Crystal, Symmetry, Theory, Resistivity at 300 K [μΩ cm]
tetragonal CaRh2Sn2 intermetallic, "I4/mmm, No. 139", ML-PBEsol+SOC, 20.2
PdPtAuAl, P4mm, ML-r²SCAN, 5.0